Machine-learning estimates, not calculations

[ML-estimated r2SCAN+rVV10] BaNb₇O₉(001)/Au(100) interface: separation work = 1.49 J m-2
[ML-estimated r2SCAN+rVV10] Pt(110)/PaIr₃(110) interface: separation work = 5.74 J m-2
[ML-estimated r2SCAN+rVV10] I4/mmm TiGa3(001) on Fm-3m RbF(100) (remark: this method failed a lab check: work of separation): separation work = 0.45 J m-2
[ML-estimated r2SCAN+rVV10] TmMg(100)/Li(110) interface: separation work = 1.47 J m-2
[ML-estimated r2SCAN+rVV10] VB(001)/NdMg₂(111) interface: separation work = 3.12 J m-2
[ML-estimated r2SCAN+rVV10] CuAu(110)/TbMg(110) interface: separation work = 2.86 J m-2
[ML-estimated r2SCAN+rVV10] Fm-3m PaN(111) on P6/mmm SrPd5(0001): separation work = 4.96 J m-2
[ML-estimated r2SCAN+rVV10] orthorhombic perovskite-structured LaGaO₃(120) covered by Cu₃Au(111) (remark: this method failed a lab check: a work of adhesion's change between two substrates): ideal work of separation (W_sep) = 1.1 J m-2